Output of a DFT surrogate for known or invented materials (not first-principles results).

ML-r2SCAN with HSE06 band edges gives an Os substitutional on Cd in Cd2Na14O9 in #147 (optimal growth conditions for forming the defect) (remark: further charges may be stable) a formation energy ΔEf with the Fermi level at the center of the bandgap of 0.75 eV.

ML-r2SCAN with HSE06 band edges predicts that the Bi self-interstitial in Al9Bi2Sb9 in #160 (optimal growth conditions for forming the defect) (remark: further charges may be stable) has a formation energy ΔEf with the Fermi level at the center of the bandgap of 2.47 eV.

ML-r2SCAN with HSE06 band edges predicts that a Zn substitutional on Ga in luzonite-type Ga3InN4 (optimal growth conditions for forming the defect) (remark: further charges may be stable) has a formation energy ΔEf with the Fermi level at the center of the bandgap of 1.51 eV.

ML-r2SCAN+rVV10 with HSE06 band edges gives a Ga substitutional on Se in Ag2SeSnTe2 in #36 (optimal growth conditions for forming the defect) (remark: further charges may be stable) a formation energy ΔEf with the Fermi level at the center of the bandgap of 1.62 eV.

ML-r2SCAN with HSE06 band edges gives a F substitutional on O in Cs3GdO8P2 in #4 (optimal growth conditions for forming the defect) (remark: further charges may be stable) a formation energy ΔEf with the Fermi level at the center of the bandgap of 0.78 eV.

ML-r2SCAN with HSE06 band edges gives Pm on Ba's site in Ba4Sn3O10 in I4/mmm (in the growth that favours it most) (remark: further charges may be stable) a formation energy ΔEf with the Fermi level at the center of the bandgap of -0.87 eV.

ML-r2SCAN with HSE06 band edges gives a Hf substitutional on La in lanthanum oxide (La2O3) in #206 (optimal growth conditions for forming the defect) (remark: further charges may be stable) a formation energy ΔEf with the Fermi level at the center of the bandgap of -1.00 eV.

ML-r2SCAN with HSE06 band edges gives a Ba monovacancy in At2BaO7Zn in #40 (optimal growth conditions for forming the defect) (remark: further charges may be stable) a formation energy ΔEf with the Fermi level at the center of the bandgap of 2.23 eV.

ML-r2SCAN+rVV10 with HSE06 band edges predicts that a La substitutional on Ba in BaBi2O4 in #12 (optimal growth conditions for forming the defect) (remark: further charges may be stable) has a formation energy ΔEf with the Fermi level at the center of the bandgap of -0.52 eV.

ML-r2SCAN+rVV10 with HSE06 band edges predicts that Na on the K site in KNaTe in #62 (optimal growth conditions for forming the defect) (remark: further charges may be stable) has a formation energy ΔEf with the Fermi level at the center of the bandgap of 0.07 eV.

ML-r2SCAN+rVV10 with HSE06 band edges gives O on Te's site in Cs2Te3 in Cmc21 (in the growth that favours it most) (remark: further charges may be stable) a formation energy ΔEf with the Fermi level at the center of the bandgap of 1.12 eV.

ML-r2SCAN with HSE06 band edges gives a Dy substitutional on Ca in calcium carbonate (CaCO3) in #62 (optimal growth conditions for forming the defect) (remark: further charges may be stable) a formation energy ΔEf with the Fermi level at the center of the bandgap of 0.24 eV.